## Al4RhY5 (space group P4/mmm, No. 123)
ML-r2SCAN results
T_Debye: 312 K